Predictions of a model fitted to DFT for known or invented materials (not simulated directly).

formula & functional & remark & unrelaxed interfacial separation energy per unit area [J/m^2] \\
\hline
BeSn gate on a-HfSiO4 & ML-r²SCAN & a learned potential made the glass & 1.0 \\